These notes report only estimates from a machine-learned model of what the named methods would give, not calculations or measurements. Some random noise has been added.

The predicted minimum segregation energy (interface minus semiconductor interior, at the most favourable site) for substitutional Te located at the Ge(001)/ZrSi boundary (remark: an idealized interface), using estimated r2SCAN, is -2.4 eV.
This section concerns the nearest-neighbour configuration of Ru on the In sublattice and a single Ni atom replacing In in In0.5Ga0.5As, with In and Ga in alternate (001) planes (the real alloy is mostly random), whose pairing energy (isolated neutral defects minus neutral pair, positive if bound) in estimated HSE06 is about 0.0 eV.
As for interstitial Al with the N_Ge substitutional defect as its nearest neighbour in germanium, the pair stabilization energy (energy saved by combining two neutral defects into a neutral complex) with estimated HSE06 comes out at about 3.3 eV.
At the estimated r2SCAN level, the energy of segregation (dopant at the optimal interface site minus dopant in the semiconductor) for a substitutional B atom at the buried interface of NiZn-covered Si(001) (remark: an idealized interface) is about -0.2 eV.
With estimated HSE06, the pair binding energy (energy of the isolated neutral defects minus that of the neutral pair) for a pair of adjacent defects in hexagonal La2O3 comprising the S-on-O substitution and Ti substituting for La is 0.3 eV.
Going by estimated HSE06, the neutral-pair binding energy (positive when the pair is more stable than its separate neutral parts) for the Ag interstitial with Bi on the Sb sublattice as its nearest neighbour in zinc-blende GaSb should be about -0.1 eV.
Here the dopant segregation energy (best interface site relative to the semiconductor interior, negative if the interface is preferred) for the S_i defect at the buried interface of Lu3Si5 (AlB2 type with ordered vacancies)-covered Ge(111) (remark: an idealized interface) is given by estimated r2SCAN as -3.2 eV.
Estimated r2SCAN bulk-to-interface segregation energy for C on a host lattice site at the WGe2/Si(110) interface (remark: an idealized interface): about -0.5 eV.
